Estimates for ideal, clean interfaces

We ran ML-estimated r2SCAN+rVV10 on MgB2(10-10)/AgInS2(110) (remark: this method failed a lab check: work of separation) and found that its work of separation is 1.58 J/m².

We ran ML-estimated r2SCAN+rVV10 on Pnma TiSi(001) on P-62m CaAgAs(10-10) (remark: this method failed a lab check: work of separation) and found that its work of separation is 1.85 J/m².

We ran ML-estimated r2SCAN+rVV10 on Ti2AlC(0001)/Bi2Te2Se(0001) (remark: this method failed a lab check: work of separation) and found that its work of separation is 2.4 J/m².

When P21/m TaS3(10-2) on Fm-3m PrH2(111) is calculated with ML-estimated r2SCAN+rVV10, the work of separation is 1.29 J/m².

When CuAu(101) on YVO4(110) (zircon structure) is calculated with ML-estimated r2SCAN+rVV10 (remark: this method failed a lab check: a work of adhesion's change between two substrates), the work of separation is 0.61 J/m².

When FeRh(110)/ilmenite-type CaSnO3(01-12) is calculated with ML-estimated r2SCAN+rVV10 (remark: this method failed a lab check: work of separation), the work of separation is 2.08 J/m².

When PdGe(011)/Sr3As4(010) is calculated with ML-estimated r2SCAN+rVV10 (remark: this method failed a lab check: work of separation), the work of separation is 1.06 J/m².

We ran ML-estimated r2SCAN+rVV10 on Ag(110)/monoclinic BiVO4(11-1) (remark: this method failed a lab check: work of separation) and found that its work of separation is 0.79 J/m².

We ran ML-estimated r2SCAN+rVV10 on Im-3m Mo(111) on P-6m2 GaSe(0001) (remark: this method failed a lab check: work of separation) and found that its work of separation is 1.24 J/m².

We ran ML-estimated r2SCAN+rVV10 on CdGeAs2(110)/BiInO3(100) and found that its work of separation is 1.16 J/m².

When Sc(0001) on Y2SiO5(001) (X2 oxyorthosilicate structure) is calculated with ML-estimated r2SCAN+rVV10 (remark: this method failed a lab check: a work of adhesion's change between two substrates), the work of separation is 1.64 J/m².

We ran ML-estimated r2SCAN+rVV10 on NbGa3(101)/rhombohedral MoS2(0001) (remark: this method failed a lab check: work of separation) and found that its work of separation is 0.51 J/m².

When Hf2Si(101)/NbB(010) is calculated with ML-estimated r2SCAN+rVV10, the work of separation is 4.4 J/m².

We ran ML-estimated r2SCAN+rVV10 on Pt2Si3(10-10)/InGaP2(100) [zincblende (110)] (remark: this method failed a lab check: work of separation) and found that its work of separation is 1.37 J/m².

We ran ML-estimated r2SCAN+rVV10 on LaPt2(111)/La4Ti3O12(01-12) (remark: this method failed a lab check: work of separation) and found that its work of separation is 2.45 J/m².

When CdAs2(100)/InBO3(10-14) is calculated with ML-estimated r2SCAN+rVV10, the work of separation is 0.81 J/m².